Nd8CoGa3 [P6_3mc]; ML-r2SCAN meta-GGA; bulk modulus of elasticity: 48 GPa
KAuF4 [I4/mcm]; ML-r2SCAN meta-GGA; bulk modulus of elasticity: 27 GPa
SrZn2In2Ga6Ir2 [F-43m]; ML-r2SCAN meta-GGA; bulk modulus of elasticity: 87 GPa
AuCoGa [P-3m1]; ML-r2SCAN meta-GGA; bulk modulus of elasticity: 132 GPa
Zn3VS4 [P-43m]; ML-r2SCAN meta-GGA; bulk modulus of elasticity: 70 GPa
MoSb3C8N8H20F24 [P1]; ML-r2SCAN+rVV10; bulk modulus of elasticity: 18 GPa
Eu2Cu(SeO4)2(OH)4 [P2_1/c]; ML-r2SCAN meta-GGA; bulk modulus of elasticity: 61 GPa
BaLa5Mg6 [Cmmm]; ML-r2SCAN meta-GGA; bulk modulus of elasticity: 30 GPa
Rb2Ca3Si3O10 [C2/c]; ML-r2SCAN meta-GGA; bulk modulus of elasticity: 77 GPa
NdCoSiGeRh [P1]; ML-r2SCAN meta-GGA; bulk modulus of elasticity: 131 GPa
RbScSiTe7 [P-4m2]; ML-r2SCAN+rVV10; bulk modulus of elasticity: 21 GPa
Gd2PdSi2 [Pca2_1]; ML-r2SCAN meta-GGA; bulk modulus of elasticity: 96 GPa
FeNi2Si3 [Pnma]; ML-r2SCAN meta-GGA; bulk modulus of elasticity: 180 GPa
Ba4Ga6O13 [I-43m]; ML-r2SCAN+U+rVV10; bulk modulus of elasticity: 79 GPa
YAgS2 [R-3m]; ML-r2SCAN meta-GGA; bulk modulus of elasticity: 55 GPa
Na2Ca3B5O8(SO4)2(OH)2Cl [C2/c]; ML-r2SCAN meta-GGA; bulk modulus of elasticity: 68 GPa
BaCu4Al [Cmmm]; ML-r2SCAN meta-GGA; bulk modulus of elasticity: 73 GPa
Ba2SrP6Pd2PtO21 [P-1]; ML-r2SCAN+U+rVV10; bulk modulus of elasticity: 46 GPa
C12H14B4 [P-1]; ML-r2SCAN+rVV10; bulk modulus of elasticity: 17 GPa
Ti3NpC [Cmcm]; ML-r2SCAN meta-GGA; bulk modulus of elasticity: 113 GPa
Sm8CoGa3 [P6_3mc]; ML-r2SCAN meta-GGA; bulk modulus of elasticity: 53 GPa
Sc5AuIn4 [P4/mmm]; ML-r2SCAN meta-GGA; bulk modulus of elasticity: 78 GPa
Na3In2SnTe9 [P312]; ML-r2SCAN+rVV10; bulk modulus of elasticity: 21 GPa
CoCr3As6Pu2Se24 [P1]; ML-r2SCAN+U; bulk modulus of elasticity: 28 GPa
HgC4N3H5F2 [P21/m]; ML-r2SCAN+rVV10; bulk modulus of elasticity: 17 GPa
Mg2Rh6N [Fm-3m]; ML-r2SCAN meta-GGA; bulk modulus of elasticity: 207 GPa
Zr5Rh6Zn [Immm]; ML-r2SCAN meta-GGA; bulk modulus of elasticity: 173 GPa
Rb2Tl4Sn2GeS12 [P-1]; ML-r2SCAN+rVV10; bulk modulus of elasticity: 21 GPa
NiSb2O6 [C2/m]; ML-r2SCAN meta-GGA; bulk modulus of elasticity: 134 GPa
Ce3NbSn4Ru4 [P-62m]; ML-r2SCAN meta-GGA; bulk modulus of elasticity: 116 GPa
YAu3Ga2 [Imma]; ML-r2SCAN meta-GGA; bulk modulus of elasticity: 107 GPa
AlHf4N2Se [P-6m2]; ML-r2SCAN meta-GGA; bulk modulus of elasticity: 170 GPa